ZnTe/Al0.125Ga0.875Sb on ZnTe(001) by ML-HSE06+SOC (remark: this method failed a lab check) => conduction band step from ZnTe to Al0.125Ga0.875Sb -0.52 eV
orthorhombic intermetallic Y4PtAl3 (#25) by ML-r2SCAN => predicted band gap 0.00 eV
Na5SnP3 (P21/c) by ML-r2SCAN => B_0 30.4 GPa
AlAs0.875P0.125/In0.125Al0.5Ga0.375As0.625P0.375 heterostructure, (001) orientation, at the in-plane lattice constant of GaAs by ML-HSE06+SOC (remark: this method failed a lab check) => conduction band step from AlAs0.875P0.125 to In0.125Al0.5Ga0.375As0.625P0.375 0.19 eV